Surrogate-model predictions

[ML-estimated HSE06] beta-silicon nitride in P63/m, #176, H interstitial neighboring the Mn interstitial (remark: shallow levels aren't counted): transition level above valence band (+1/0) = 2.74 eV
[ML-estimated HSE06] monoclinic hafnium oxide in P21/c, #14, W replacing Hf neighboring the vanadium interstitial: binding energy (positive if they attract) (W_Hf(-1) + vanadium_i(-1) → W_Hf–vanadium_i(-2)) = 1.04 eV
[ML-HSE06] sapphire (alumina), Al monovacancy neighboring an O interstitial: binding energy (positive if they attract) (v_Al(0) + O_i(+1) → v_Al–O_i(+1)) = 2.59 eV
[ML-predicted HSE06] monoclinic zirconia in P21/c, #14, Be replacing Zr neighboring C replacing O: binding energy (positive if they attract) (Be_Zr(-2) + C_O(+2) → Be_Zr–C_O(0)) = 3 eV
[ML-HSE06] wurtzite gallium nitride, B replacing Ga neighboring the O interstitial (remark: shallow levels aren't counted): transition level above valence band (+2/+1) = 0.17 eV
[surrogate r2SCAN] SiC in P63mc, Co migration by the vacancy mechanism, 4H, on C's site, paired with a vacancy of C, charge 0: migration barrier = 4.12 eV
[ML-HSE06] diamond cubic silicon in Fd-3m, #227, substitutional Ag neighboring the Ni interstitial (remark: shallow levels aren't counted): transition level above valence band (+1/0) = 0.2 eV
[estimated HSE06] cuprite cuprous oxide in Pn-3m, #224, Cd hopping between interstitial positions, doubly positive: migration barrier = 0.38 eV
[estimated HSE06] α-quartz silica, As replacing Si neighboring Na replacing Si: binding energy (positive if they attract) (As_Si(+1) + Na_Si(+1) → As_Si–Na_Si(+2)) = 0.29 eV
[ML-estimated HSE06] hexagonal lanthanum oxide, N replacing O neighboring the vanadium interstitial (remark: shallow levels aren't counted): transition level above valence band (0/-1) = 4.43 eV
[estimated HSE06] β-Ga2O3 in C2/m, C on Ga's site next to Re on Ga's site: binding energy (positive if they attract) (C_Ga(+1) + Re_Ga(+3) → C_Ga–Re_Ga(+4)) = -0.04 eV
[ML-estimated HSE06] zinc telluride (ZnTe) in F-43m, #216, K interstitial neighboring the Mn interstitial (remark: shallow levels aren't counted): transition level above valence band (+1/0) = 1.81 eV